tetragonal K2PdCl4(201) deposited on orthorhombic ScAlN2(110) [wurtzite (10-10)]; ML-r²SCAN+rVV10 (remark: this method failed a lab check); work of separation: 0.77 J/m²
face-centered cubic Ag(110) deposited on hexagonal AlN(11-20), lattice match 3; ML-r²SCAN+rVV10 (remark: this method failed a lab check); work of separation: 1.11 J/m²
Sc5Si3/H-terminated diamond(111) Schottky junction; ML-r²SCAN with HSE06 band edges (remark: this method failed a lab check); electron barrier: 4.49 eV
TlBr (space group C2/m), at 300 K; ML-r²SCAN+rVV10; isotopically pure lattice thermal conductivity: 0.54 W/(m K)
K2MgGePb2S7 (space group C2/c); ML-r²SCAN+rVV10; electron effective mass: 0.84 m_e
1L-MoTe2 on a ZrSiTe electrode; ML-r²SCAN+rVV10; unrelaxed work of separation: 0.29 J/m²
ordered Ba0.5Sr0.5S0.5Se0.5 (space group R3m); ML-r²SCAN and r²SCAN+rVV10; electronic permittivity: 4.58
Pb(111)–MgGa2O4(001) (spinel structure) interface; ML-r²SCAN+rVV10 (remark: this method failed a lab check); work of separation: 0.45 J/m²
MnCaRbCl5 (space group C2/c); ML-r²SCAN+U+rVV10; electron effective mass: 0.79 m_e
BaIrO4 (space group C2/c), (001) surface, from the bulk band edges; ML-hybrid DFT (HSE06); ionization potential: 6.19 eV
a-GeO2-TiO2 (molar ratio 74:26); ML-r²SCAN with HSE06's shift (remark: a learned potential made the glass; this method failed a lab check); predicted Tauc gap: 4.82 eV
a-Sc0.9Hf0.1O1.55/1L-WS2 interface; ML-r²SCAN with hybrid band edges (remark: a learned potential made the glass; this method failed a lab check); electron barrier: 2.33 eV
Au4YSe2(010) surface (space group Cmmm); ML-RPBE; adsorption energy of N by RPBE: 2.24 eV
ordered Ba0.5Sr0.5Al2O4 (space group P-31m), point defect La_Sr; an ML model of the study of a defect (r²SCAN, against HSE06's band edges, with one trapped carrier's self-interaction removed) (remark: further charges may be stable); defect's formation energy in mid-gap, under the growth that favours it: -1.27 eV
Pd6In3Zr7Mg7La5 (space group Amm2); ML-DFT (r2SCAN); plasma frequency: 1.95 eV
ordered inverse spinel SnZn2O4 (space group P4_122), point defect Al_Zn; ML-r²SCAN with HSE06 band edges (remark: further charges may be stable); transition level above valence band (+1/0): 3.24 eV
GaPO4 (space group I41/a), interstitial Ga; ML-hybrid DFT (HSE06) (remark: further charges may be stable); transition level above valence band (0/-1): 5.14 eV
C6S3N6(10-10) surface (space group P3_1); ML-r²SCAN+rVV10; ionization potential: 7.05 eV
a-Nb0.98Ti0.02O1.43N0.71; ML-r²SCAN+rVV10 (remark: a learned potential made the glass); density: 4.83 g/cm³
Co (space group I41/amd), dilute Cu solute; ML-DFT (r2SCAN); heat of solution from its element: 0.46 eV
Ir(001)–YAlO3(010) (orthorhombic perovskite structure) interface; ML-r²SCAN+rVV10 with HSE06 band edges; electron barrier: 4.30 eV
a-Al46H43N11 (2.168 g/cc); ML-DFT (r2SCAN) (remark: a learned potential made the glass); static dielectric constant: 10.3
interface of MgTe with Ga0.4375In0.5625Sb (substrate: Zn0.5625Cd0.4375Te(001)); ML-HSE06+SOC (remark: this method failed a lab check); electron barrier from the first layer into the second: -1.19 eV
Cr8Ca3SrK3F33 (space group P-1); ML-r²SCAN+U; hole mass: 34 m_e
Bi3ScYLa3O12 (space group Ia-3); ML-DFT (r2SCAN); bulk modulus: 108 GPa
NbB2/Si(111) Schottky junction, with C segregation; ML-r²SCAN with HSE06 band edges (remark: this method failed a lab check); electron barrier: 0.53 eV
Ba4As2Te (space group I-42d); ML-DFT (r2SCAN); electron effective mass: 0.72 m_e
a-SiO2-Y2O3-GeO2 (molar ratio 78.5:10.5:11); ML-DFT (r2SCAN) (remark: a learned potential made the glass); static dielectric constant: 6.16
Os2Pd3Sr2B4 (space group Fmmm); ML-DFT (r2SCAN); plasma frequency: 2.68 eV
amorphous Si79Al12Zr9 oxynitride with 34% N; ML-r²SCAN+rVV10 (remark: a learned potential made the glass); Young's modulus: 130 GPa
Y7Cu17Sr6 (space group Fm-3m), point defect Vac_Cu^{0}, Cu-rich; ML-DFT (r2SCAN); formation energy: 0.35 eV
a-SiO2-Al2O3-CaO (molar ratio 74.7:14.9:10.3); ML-r²SCAN+rVV10 (remark: a learned potential made the glass); density: 2.45 g/cm³